Output of a DFT surrogate for real and hypothetical materials (not calculations)

Zn3HgH6C2O9 in Pc
functional: ML-r²SCAN+rVV10
estimated E_g (direct): 3.1 eV